Hf2Sc6N (space group P-43m), (110) surface; ML-r2SCAN; work function: 3.30 eV
non-crystalline Te₃₅.₅O₅₁.₆N₁₂.₉; ML-r2SCAN (remark: a learned potential made the glass); static dielectric constant: 22.9
B₃AsSe₂ (space group P3̄m1); ML-r2SCAN; mean electron effective mass: 0.36 electron masses
zirconium nitride Zr₂N (space group P3̄m1); ML-r2SCAN; resistivity at 300 K: 50 μΩ cm
SrFe₂(PO₄)₂ (space group P2₁/c); ML-r2SCAN+U and HSE06; static dielectric constant: 8.6
amorphous Si93La7 oxynitride with 58% N; ML-r2SCAN (remark: a learned potential made the glass); static dielectric constant: 8.1
orthorhombic SrCuO₂, calculated at 300 K; ML-r2SCAN; isotopically pure lattice thermal conductivity: 7.7 W/(m K)
Pd₃Sb₂O₈ (space group P3̄m1), Sb/O site exchange, charge: 0; ML-r2SCAN+rVV10; energy to exchange two nearby atoms: 6.66 eV